# Properties predicted by machine learning for known or invented materials (not first-principles results)

With ML-HSE06, we obtain for a Cl_O center in Bi25GaO39 (No. 1) (remark: further charges may be stable) an acceptor level (0/-1) above E_v of 3.06 eV.
Calculations on Ba6Li4Hf3Si2O18 (No. 2) with ML-r²SCAN yield a predicted energy gap of 4.66 eV.
Calculations on Pnma PtSi(011) on P42/mnm TiO2(100) with ML-r²SCAN+rVV10 with HSE06 band edges (remark: this method failed a lab check) yield a φ_Bn of 0.41 eV.
With ML-HSE06 + SOC, we obtain for the junction between In0.375Ga0.625As0.6875Sb0.3125 and AlAs1−xSbx (x = 0.9375) on InAs(001) (remark: this method failed a lab check) a CBO (AlAs0.0625Sb0.9375 relative to In0.375Ga0.625As0.6875Sb0.3125) of 1.11 eV.
With ML-r²SCAN on a learned potential's paths, we obtain for interstitial Ir diffusion in YIr (No. 63) (path: the easiest) an E_m of 0.92 eV.
With ML-r²SCAN+rVV10 with HSE06 band edges, we obtain for BaAgP (0001) grown on Si (110) a VBO (BaAgP relative to Si) of 0.53 eV.
Calculations on paired La-on-Y and Y-on-La antisites in La2YAs2 (No. 149) (charge: 0) with ML-r²SCAN+rVV10 yield a swap energy ΔE_swap for two nearby atoms of 0.04 eV.
Calculations on the (10-13) surface of TlBaSn2N2 (P-3m1) with ML-r²SCAN+rVV10 yield an E_surf of 0.49 J/m2.
With ML-HSE06, we obtain for melt-quenched amorphous tantalum silicon oxynitride (Si/(Ta+Si) = 0.35, N/(N+O) = 0.38) (remark: a learned potential made the glass) a predicted E_g including tail states of 3.17 eV.
Calculations on a neutral Va_Ru center in Zr2V3Ru (No. 194) (in the ruthenium-rich limit) with ML-r²SCAN yield a formation energy E_f of 4.14 eV.
With ML-HSE06, we obtain for a (01-1)-oriented Li5TaMo5Se8 surface (No. 1) (from the bulk band edges) a VBM depth below vacuum of 4.52 eV.
Calculations on a Pr_i center in Pr4GeO8 (No. 62) (at the chemical potential limit most favorable to the defect) with ML-r²SCAN with HSE06 band edges (remark: further charges may be stable) yield a formation energy for E_F in the middle of the band gap of 3.82 eV.